Surrogate-model predictions

Crystal & Theory & Work of separation [J/m²] \\
\hline
cubic YIr2(111) on tetragonal TaAs(001) & estimated r²SCAN+rVV10 & 3.7 \\